Source of all values: a machine-learned model estimating the named method's output, not calculations or measurements. Some random noise has been added.

Q: What is the ML-predicted HSE06 association energy (neutral pair from neutral constituents, positive means attraction) for substitutional Br on the O site neighboring Pd at an interstitial site in alpha-Al2O3? A: about 0.1 eV.
ML-predicted HSE06 predicts the binding energy of the complex for neutral defects (positive = bound) for S_i–Sr_Zn in cubic ZnSe to be 0.9 eV.
Result for the N_P-Zn_In complex in indium monophosphide, ML-predicted HSE06 level, binding energy (neutral defects, positive means attraction): 0.4 eV.
The ML-predicted HSE06 functional places the binding energy (positive if they attract) (between neutral defects) for H on O's site next to Si on Ti's site in anatase TiO2 (I41/amd) at about -0.1 eV.
In ML-predicted HSE06, the pair binding energy (neutral pair from neutral constituents, positive if bound) associated with the La-Mo pair (La_Al–Mo_i) in zinc-blende AlAs is about 0.7 eV.
